As2O7S5Sc7 (P-1), S_O–O_S double antisite, charge: 0 | ML-r²SCAN | energy required to interchange two atoms on nearby lattice sites 2.36 eV
Rh3Pt2Ge2 (Ibam), Pt and Rh on each other's sites, charge: 0 | ML-r²SCAN | energy required to interchange two atoms on nearby lattice sites 0.04 eV
GdKTe2 (R-3m), Te_Gd–Gd_Te double antisite, charge: 0 | ML-r2SCAN+rVV10 | energy required to interchange two atoms on nearby lattice sites 6.44 eV
Hf8GeSi7 (P-1), Ge and Si on each other's sites, charge: 0 | ML-r²SCAN | energy required to interchange two atoms on nearby lattice sites 0.01 eV